Machine-learned estimates follow: all values approximate what the named method would give, and none is a calculation or measurement. Some random noise has been added.

Within ML-predicted r2SCAN, the dopant segregation energy (positive if the dopant prefers the semiconductor interior to every interface site) for TaGe2 (CrSi2 type) on Si(001) with Mg on a host lattice site at the interface (remark: an idealized interface) comes to about -2.30 eV.
Within ML-predicted r2SCAN+rVV10, the relaxed adhesion energy (work per area to split the interface, minimized over which surface keeps the impurity) for the Zn(0001)/Al2O3(0001) (corundum structure) boundary decorated with an amount of B equivalent to 0.31 ML (remark: this method failed a lab check: a work of adhesion's change between two substrates) comes to 1.0 J/m².
The table lists the ML-predicted r2SCAN bulk-to-interface segregation energy for the TiAl2/Ge(001) interface with one Zn atom in place of a host Ge atom (remark: an idealized interface) as -1.42 eV.
With exchange and correlation described by ML-predicted HSE06, the pair binding strength (energy by which the neutral pair lies below its separate neutral constituents) for the 1NN complex of one Y atom in place of a host Sr atom with an extra Cu atom between lattice sites in SrTiO3 is 1.1 eV.
For an interstitial Mn atom held at a complex of one vacancy and one B on adjoining lattice sites in germanium (remark: all defects neutral), the binding energy of the added interstitial at the ML-predicted HSE06 level of theory is about 4.83 eV.
For reference, the ML-predicted HSE06 pair binding strength (energy by which the neutral pair lies below its separate neutral constituents) for a single Mn interstitial paired with substitutional Sb on the Hf site at nearest-neighbour distance in Hf0.5Zr0.5O2 in hafnia's polar orthorhombic form, with Hf and Zr in alternate (001) planes is 1.45 eV.
Within ML-predicted r2SCAN+rVV10, the relaxed separation work for an overlayer of Ag(111) on CoSi2(111) (fluorite structure) with 9.4e14 atoms/cm² of F at the buried interface (remark: this method has passed no lab check, and failed one on pairs that react) comes to 0.7 J/m2.
The relaxed adhesion energy (work per area to split the interface, minimized over which surface keeps the impurity) for the Al3Sc(111)/anti-CdI2-type Ta2C(0001) interface after the addition of 3.7 atoms of F per square nanometre (remark: not checked against measurements), according to ML-predicted r2SCAN, is 2.2 J/m².
For the nearest-neighbour pair of one Au atom in an interstitial position and the Ti interstitial in bulk hexagonal BN (remark: all defects neutral), we find the ML-predicted HSE06 binding energy to be 2.7 eV.
With ML-predicted r2SCAN, the relaxed work of adhesion for Y(0001) in contact with Mo-ended Mo2B(001) (CuAl2 structure) across an interface containing H at 3.3 atoms per nm² (remark: not checked against measurements) is 2.70 J/m².
If you need the work of separation for the K(110)/rock salt-type TaN(110) boundary decorated with B at 2.17 monolayer coverage (remark: not checked against measurements), ML-predicted r2SCAN gives 1.1 J/m².
Evaluating the binding energy (drop in energy from two distant neutral defects to one neutral pair) for a pair of adjacent defects in 4H-SiC comprising substitutional Na on the Si site and a single Au interstitial with ML-predicted HSE06 gives 4.23 eV.
Density functional theory with ML-predicted r2SCAN puts the segregation energy for Nb5Si3 on Ge(111) with the Sn_Ge substitutional defect at the interface (remark: an idealized interface) at about -0.6 eV.
The table lists the ML-predicted HSE06 pair binding energy (neutral charge states, negative if unbound) for Br at a site normally held by P directly beside Mn at an interstitial site in zinc-blende GaP as about 0.5 eV.
We consider the As-on-Si substitution at the interface of Pt3Si on SiGe(110) (remark: an idealized interface), for which the ML-predicted r2SCAN segregation energy per atom (most stable interface position minus a position inside the semiconductor) is -1.02 eV.
In this work, the minimum segregation energy (interface minus semiconductor interior, at the most favourable site) for the NiGe (MnP type)/Si(111) interface with the Fe_i defect (remark: an idealized interface) at the ML-predicted r2SCAN level is -2.0 eV.
